Estimates, from a fitted model

# ML-estimated Debye temperature [kelvins]
Cu₅Sn 308
Mo₄Ni₂₀Sb 392
Sr₀.₀₈Ca₁.₉₂GeO₄ 475
HfRhP 379
Al2V15Cu2Te16 233
CsEuP2 177
Hf₄Pt₂O 205
Pd4P2Te8 (R-3) 154
Tc0.92Sn0.08 375
YFe 295
scandium bromide 165
BaRu₂Ti₂ 242
Mg₀.₉₆In₀.₀₄ 372
Nd₉Ta₅Mg₂O₂₈ 418
tetragonal KZnBi (P4/nmm, No. 129) 166
dihafnium selenide 289
Au₂Pb₀.₈₅₅₉In₀.₀₉₅₁ 134
orthorhombic PrPt₀.₅Zn₁.₅ (Pnma, No. 62) 218
cubic LuHgPd₄ (F4̄3m, No. 216) 233
hexagonal TlPbSe₂ (P6̄m2, No. 187) 134
Eu₂ZnCo₃As₄ 256
Na₀.₇Ca₀.₃Cu₃Ru₄O₁₂ 530
CaSi₂Pt₂ 247
MnTe4As2 (C2/m) 174